Calculated results with some random noise added

- alpha-alumina, H<sub>i</sub>-C<sub>O</sub> complex: approximate HSE06 (remark: the host may rearrange around C_O–H_i(-3)) E<sub>b</sub> (energy released on pairing) for C<sub>O</sub> (q = -2) + H<sub>i</sub> (q = -1) ⇌ (C<sub>O</sub>-H<sub>i</sub>) (q = -3) -0.93 eV
- ferroelectric orthorhombic hafnium oxide, Ta<sub>Hf</sub>-C<sub>O</sub> complex: approximate HSE06 (remark: some electrons of C_O–Ta_Hf(-5) may be the host's own; C_O–Ta_Hf(-5) may not be converged) ε(-5/-3) − E<sub>v</sub> 6.03 eV
- wurtzite GaN (P63mc), Ca on Ga's site next to Mn on Ga's site: approximate HSE06 E<sub>b</sub> (energy released on pairing) for Ca<sub>Ga</sub> (q = -1) + Mn<sub>Ga</sub> (q = 0) ⇌ (Ca<sub>Ga</sub>-Mn<sub>Ga</sub>) (q = -1) 0.61 eV
- aluminum nitride, V<sub>Al</sub>-Y<sub>Al</sub> complex: approximate HSE06 (remark: Y_Al–v_Al can rearrange into a lower defect) ε(-1/0) − E<sub>v</sub> 1.23 eV